A fitted model's guesses for possibly hypothetical materials

Compound  Space group  System  Theory  Remark  Result
amorphous SiO2–HfO2 dielectric stack whose Al–Lu–O interlayer contains 10.9×10¹⁴ cations per square centimetre (50% Al and 50% Lu)  -  -  ML-r2SCAN  a learned potential made the glass; this method failed a lab check; the HfO2 is largely crystalline  ΔV_th -0.09 V
bilayer MgC4N2H4Te2  -  -  ML-r2SCAN+rVV10  this method failed a lab check  separation energy per unit area 0.26 J/m²
monoclinic InSb3Pt4W4  No. 14  -  ML-HSE06  -  predicted energy band gap 0.0 eV
orthorhombic Ag2Ga5InY3Ca2Ge  No. 26  -  ML-r2SCAN  -  predicted energy band gap 0.0 eV
Li2Rh3Ge  P-3m1  (10-12) surface  ML-r2SCAN+rVV10  -  workfunction 4.1 eV
orthorhombic Ag5Sc3Dy2  No. 74  -  ML-r2SCAN  -  plasma frequency 3.5 eV
Ba6ZrS8  Fm-3m  (110) surface  ML-r2SCAN  -  surface energy γ 0.5 J/m²
amorphous Si₂₉.₉La₃.₉Al₁.₄O₅₉N₅.₈  -  -  ML-r2SCAN  a learned potential made the glass  predicted band gap E_g including band-tail states 3.8 eV
In2SnS  I-42d  (101) surface  ML-r2SCAN  -  workfunction 4.4 eV
triclinic Os2Ag7MgF24  No. 2  -  ML-r2SCAN+rVV10  -  plasma frequency 0.4 eV
orthorhombic Bi5In28Al42Mg5  No. 71  -  ML-HSE06  -  predicted energy band gap 0.0 eV
monoclinic Nb3TaGaHfO8N4  No. 4  -  ML-HSE06  -  predicted energy band gap 0.5 eV
amorphous Sb27Ge8Se49As16  -  -  an ML model of a learned potential  -  dens. 4.9 g cm⁻³
AgBSe2  Pcc2  -  ML-HSE06  -  ε_∞ 6.9
cubic BaRb6Br2Cl6  No. 225  -  ML-r2SCAN+rVV10  -  average electron effective mass 0.4 m_e
amorphous Ge39Te38Si12S11  -  -  an ML model of a learned potential  -  dens. 4.6 g cm⁻³
orthorhombic AuNi3Zn15Zr3Hf14  No. 22  -  ML-r2SCAN  -  predicted energy band gap 0.0 eV
A-type samarium oxide  -  -  ML-r2SCAN  -  modulus of rigidity (G) 52 GPa
hexagonal PdMgAg  No. 189  -  ML-r2SCAN  -  resistivity ρ at 300 K 5 uOhm cm
orthorhombic RhCa3La  No. 31  -  ML-r2SCAN  -  plasma frequency 1.8 eV
cubic Li2S(110)/cubic GaAs(110)  -  -  ML-r2SCAN+rVV10 with HSE06 band edges  -  ΔE_v (Li2S relative to GaAs) -2.3 eV
SrSnP2  I-42d  -  ML-HSE06  -  ε_∞ 8
orthorhombic CuLu2CsS4  No. 63  -  ML-r2SCAN  -  average electron effective mass 0.6 m_e
amorphous La2O3-HfO2-Ta2O5 (molar ratio 34.8:58.2:7.1)  -  -  ML-r2SCAN+rVV10  a learned potential made the glass  dens. 7.7 g cm⁻³